According to ML-r²SCAN, a (0 1 1) slab of monoclinic SnCr₆CaNa₂Ge₂ [P2₁/c] has an E_surf of 0.85 J/m².